Output of a DFT surrogate (not first-principles results)

Task: estimate the ML-r2SCAN+rVV10 result for monoclinic Gd2KCl4 (C2/m).
Answer: first moment of the normalized phonon density of states 139 cm^-1